Estimated by a model fitted to DFT

Te(10-10) (P3121) on top of NaI(100) (Fm-3m) by ML-estimated r²SCAN+rVV10 → work of interfacial separation 0.2 J/m2
CuTe(001) (Pmmn) on top of AgAlTe2(110) (I-42d) by ML-estimated r²SCAN+rVV10 (remark: this method failed a lab check: work of separation) → work of interfacial separation 0.2 J/m2
I4/mmm Pt2Si(101) on P6/mmm VB2(10-11) by ML-estimated r²SCAN+rVV10 → work of interfacial separation 2.4 J/m2
P-3m1 ZrTe2(0001) on Cmc21 Al4CO4(110) by ML-estimated r²SCAN+rVV10 (remark: this method failed a lab check: work of separation) → work of interfacial separation 0.3 J/m2